Machine-learning estimates, not calculations

Task: estimate the ML-predicted r2SCAN+rVV10 result for hexagonal TaS2(0001) with a tetragonal Sn(100) overlayer.
Answer: interfacial work of separation 1.01 J/m²

Q: What does ML-predicted r2SCAN+rVV10 give for Pmn21 Ag3PS4(100) on I4/mmm Ca4Sb2O(001)?
A: The interfacial work of separation is 0.88 J/m².

Task: estimate the ML-predicted r2SCAN+rVV10 result for P-6m2 WC(10-11) on P42/mnm MoO2(100).
Answer: interfacial work of separation 3.04 J/m²

Q: What does ML-predicted r2SCAN+rVV10 give for anti-PbCl2-type Cs2S(100) with a cubic LaRh2(100) overlayer (remark: this method failed a lab check: work of separation)?
A: The interfacial work of separation is 0.94 J/m².

Task: estimate the ML-predicted r2SCAN+rVV10 result for cubic GaP(100) with an orthorhombic ZnGeN2(010) overlayer.
Answer: interfacial work of separation 1.94 J/m²

Task: estimate the ML-predicted r2SCAN+rVV10 result for cubic SnF3(100) with a tetragonal MgSiAs2(101) overlayer.
Answer: interfacial work of separation 0.86 J/m²

Task: estimate the ML-predicted r2SCAN+rVV10 result for Cmcm FeAl6(111) on Im-3m Nb(100).
Answer: interfacial work of separation 3.84 J/m²

Task: estimate the ML-predicted r2SCAN+rVV10 result for hexagonal MoC(10-10) with a cubic LaPd3(100) overlayer.
Answer: interfacial work of separation 4.03 J/m²

Task: estimate the ML-predicted r2SCAN+rVV10 result for tetragonal CuAlS2(101) with a cubic RuAl(100) overlayer (remark: this method failed a lab check: work of separation).
Answer: interfacial work of separation 2.88 J/m²

Q: What does ML-predicted r2SCAN+rVV10 give for tetragonal La2Pd2O5(100) with a trigonal ZrS2(0001) overlayer?
A: The interfacial work of separation is 0.44 J/m².

Q: What does ML-predicted r2SCAN+rVV10 give for hexagonal TaB2(10-11) with a hexagonal Ru(10-10) overlayer?
A: The interfacial work of separation is 4.81 J/m².

Task: estimate the ML-predicted r2SCAN+rVV10 result for orthorhombic Ta3N5(110) with a hexagonal Hf3Al3C5(0001) overlayer (remark: this method failed a lab check: work of separation).
Answer: interfacial work of separation 2.45 J/m²

Task: estimate the ML-predicted r2SCAN+rVV10 result for rhombohedral CaGa2As2(10-14) with a cubic YMg(100) overlayer (remark: this method failed a lab check: work of separation).
Answer: interfacial work of separation 2.06 J/m²

Task: estimate the ML-predicted r2SCAN+rVV10 result for P63/mmc Ti3AlC2(0001) on C2/m MnPS3(001) (remark: this method failed a lab check: work of separation).
Answer: interfacial work of separation 3.26 J/m²

Task: estimate the ML-predicted r2SCAN+rVV10 result for cubic ScNiSb(110) with a cubic BaSnO3(110) overlayer.
Answer: interfacial work of separation 2.56 J/m²

Task: estimate the ML-predicted r2SCAN+rVV10 result for I41/amd TaBO4(110) on C2/c LiTa3O8(010).
Answer: interfacial work of separation 0.93 J/m²

Task: estimate the ML-predicted r2SCAN+rVV10 result for Cmcm ZrSi(010) on Fddd TiSi2(111).
Answer: interfacial work of separation 2.28 J/m²

Task: estimate the ML-predicted r2SCAN+rVV10 result for Co(0001) in contact with ZrSi(111) (remark: this method has passed no lab check, and failed one on pairs that react).
Answer: interfacial work of separation 3.51 J/m²

Q: What does ML-predicted r2SCAN+rVV10 give for cubic ScPt(110) with a hexagonal TaSi2(10-10) overlayer?
A: The interfacial work of separation is 3.04 J/m².

Task: estimate the ML-predicted r2SCAN+rVV10 result for L12 ScRh3(100) with a Pu2C3-type Y2C3(100) overlayer.
Answer: interfacial work of separation 3.55 J/m²

Q: What does ML-predicted r2SCAN+rVV10 give for rhombohedral RbDyO2(10-11) with a rhombohedral Pt3Te4(0001) overlayer (remark: this method failed a lab check: work of separation)?
A: The interfacial work of separation is 0.35 J/m².

Task: estimate the ML-predicted r2SCAN+rVV10 result for cubic Mg2Ge(111) with a tetragonal BaTe3(100) overlayer.
Answer: interfacial work of separation 1.04 J/m²

Q: What does ML-predicted r2SCAN+rVV10 give for tetragonal YPO4(110) with a rhombohedral MoB2(10-11) overlayer (remark: this method failed a lab check: work of separation)?
A: The interfacial work of separation is 1.11 J/m².

Task: estimate the ML-predicted r2SCAN+rVV10 result for InSe(0001) (P-6m2) with a cubic Laves phase PrPt2(111) overlayer (remark: this method failed a lab check: work of separation).
Answer: interfacial work of separation 1.27 J/m²

Task: estimate the ML-predicted r2SCAN+rVV10 result for tetragonal Ca4As2O(001) with a cubic MnS(100) overlayer.
Answer: interfacial work of separation 0.71 J/m²

Q: What does ML-predicted r2SCAN+rVV10 give for CuZn(110) in contact with NbC(110) (remark: this method has passed no lab check, and failed one on pairs that react)?
A: The interfacial work of separation is 3.02 J/m².

Task: estimate the ML-predicted r2SCAN+rVV10 result for Cu(001) in contact with MoB2(01−12) (remark: this method has passed no lab check, and failed one on pairs that react).
Answer: interfacial work of separation 3.38 J/m²

Q: What does ML-predicted r2SCAN+rVV10 give for cubic Ge(111) with an α-Ti2Se(100) overlayer (remark: this method failed a lab check: work of separation)?
A: The interfacial work of separation is 2.19 J/m².

Task: estimate the ML-predicted r2SCAN+rVV10 result for I4/mmm Cs2HgO2(001) on P63/mmc SrCuAs(10-10).
Answer: interfacial work of separation 0.61 J/m²

Q: What does ML-predicted r2SCAN+rVV10 give for CuPd(110) in contact with TeO2(101) (remark: this method failed a lab check: a work of adhesion's change between two substrates)?
A: The interfacial work of separation is 0.96 J/m².

Q: What does ML-predicted r2SCAN+rVV10 give for cubic PbS(110) with an orthorhombic ScAlN2(110) [wurtzite (10-10)] overlayer?
A: The interfacial work of separation is 1.09 J/m².

Task: estimate the ML-predicted r2SCAN+rVV10 result for Pm-3m ErMg(110) on C2/c Y2MoO6(010) (remark: this method failed a lab check: work of separation).
Answer: interfacial work of separation 2.81 J/m²